Crystal  Space group  Functional  Remark  Result
Sr2Mg3S5  P3  ML-r²SCAN  -  hole mass 1.5 m_e
Pnma TiB(001) on I4/mmm Ca4Sb2O(001)  -  ML-r2SCAN+rVV10 with HSE06 band edges  this method failed a lab check  electron barrier 0.3 eV